Estimates, from a fitted model

Each compound, then its ML-estimated C44 [gigapascals]
Sm2PdGa8 is 41
Pt0.28Rh0.72 is 160
LiB12 is 200
Nb3S7 is 18
Er0.01Tm0.99 is 29
Be3Bi2Se2S4 is 26
RbSrF3 is 16
YCo2B2C is 60
LaNi4.5Mn0.5 is 59
Lu0.9Tm0.1 is 31
BaCu15Pd2 is 49
Y0.92Gd0.08 is 25
Mg0.89Ag0.11 is 20
AlZnNi2 is 110
LiBrO3 is 18
NiPd3 is 90
CrGe2 is 80
In0.2Au0.6Ni6.32W0.88 is 120
Gd7In23Co6 is 38
CeO is 57
YbFe2 is 47
CeV2 is 16
Fe0.7Rh1.3 is 140
In0.93Sn0.07 is 9
NiO2 is 25
La2Li2S10Ti3 is 33
NbMn4Si8 is 120
Rb2Lu is 2.6
Hf3Mg4Ni2O12 is 100
Sm0.94La0.06 is 21
GeO3Y is 50
F2 [P63/mmc, No. 194] is 1.3